Read every value below as a machine-learned estimate of what the stated method would give, not as a calculation or measurement. Some random noise has been added.

The surrogate HSE06 value of the binding energy of the complex (neutral pair from neutral constituents, > 0 is attractive) for Y on Si's site next to interstitial C in zinc-blende SiGe (F-43m, an ordered alloy) is about 2.2 eV.
If you need the binding energy E$_b$ (neutral defects, energy released on pairing) for Al on Zn's site next to Se on O's site in InGaZnO4 (P2/m, an ordered alloy), surrogate HSE06 gives -0.7 eV.
In the case of sulfur at an interstitial site trapped by a single C4V defect in diamond cubic Si (Fd-3m), the capture energy (drop in energy on adding one neutral interstitial to the neutral cluster) from surrogate HSE06 is 2.55 eV.
Surrogate r2SCAN+rVV10 puts the relaxed work of separation (impurity left on the energetically preferred surface) for the Ag (111)/tetragonal zirconia-structured ZrO2 (001) interface after the addition of oxygen at an areal density of 5.4 nm^-2 (remark: this method failed a lab check: a work of adhesion's change between two substrates) at 1.4 J/m2.
In the surrogate HSE06 description of a phosphorus–bromine defect pair (P<sub>Ge</sub>–Br<sub>Ge</sub>) in Ge, the complex binding energy for neutral defects (isolated defects minus complex) is about 1.6 eV.
